Q: What does ML-r2SCAN+rVV10 give for trigonal Ta2C(01-11) on D0a Cu3Al(021), lattice match 2 (remark: this method failed a lab check)?
A: The separation work is 3.3 J/m².

Q: What does ML-r2SCAN+rVV10 give for scheelite ZrGeO4(001) on cubic AgBr(100) (remark: this method failed a lab check)?
A: The separation work is 0.5 J/m².

Q: What does ML-r2SCAN+rVV10 give for pyrite-type PdSb2(100) on bixbyite Lu2O3(100) (remark: this method failed a lab check)?
A: The separation work is 1.1 J/m².

Q: What does ML-r2SCAN+rVV10 give for fcc Cu(111) on cubic LaNi2(111) (remark: this method failed a lab check)?
A: The separation work is 2.6 J/m².

Task: estimate the ML-r2SCAN+rVV10 result for cubic Ca(100) on cubic CdTe(110) (remark: this method failed a lab check).
Answer: separation work 1.6 J/m²

Task: estimate the ML-r2SCAN+rVV10 result for cubic CoSi(110) on tetragonal Pd4S(001) (remark: this method failed a lab check).
Answer: separation work 3.9 J/m²

Task: estimate the ML-r2SCAN+rVV10 result for Im-3m W(100) on Ia-3 Y2O3(110) (remark: this method failed a lab check).
Answer: separation work 2.1 J/m²

Q: What does ML-r2SCAN+rVV10 give for monoclinic B4C(010) on cubic MgAu(110), lattice match 3 (remark: this method failed a lab check)?
A: The separation work is 2.7 J/m².

Q: What does ML-r2SCAN+rVV10 give for cubic Cu3TaSe4(110) on cubic NaCl(110) (remark: this method failed a lab check)?
A: The separation work is 0.6 J/m².

Task: estimate the ML-r2SCAN+rVV10 result for orthorhombic PtSi(101) on tetragonal CuInSe2(110) (remark: this method failed a lab check).
Answer: separation work 1.2 J/m²

Q: What does ML-r2SCAN+rVV10 give for cubic PbS(110) on cubic CuCl(110) (remark: this method failed a lab check)?
A: The separation work is 0.6 J/m².

Task: estimate the ML-r2SCAN+rVV10 result for TiSi2(021) [Cmcm] on hexagonal LiO(0001) (remark: this method failed a lab check).
Answer: separation work 4.0 J/m²

Q: What does ML-r2SCAN+rVV10 give for C2/c Y2GeO5(20-1) on I41md TaP(103) (remark: this method failed a lab check)?
A: The separation work is 1.2 J/m².

Task: estimate the ML-r2SCAN+rVV10 result for C49 HfGe2(010) on monoclinic Gd3BiO3(20-1), lattice match 2 (remark: this method failed a lab check).
Answer: separation work 1.6 J/m²

Task: estimate the ML-r2SCAN+rVV10 result for cubic Nb3Al2C(100) on tetragonal Bi2OS2(001) (remark: this method failed a lab check).
Answer: separation work 2.2 J/m²

Q: What does ML-r2SCAN+rVV10 give for bct In(001) on cubic LaP(100) (remark: this method failed a lab check)?
A: The separation work is 1.0 J/m².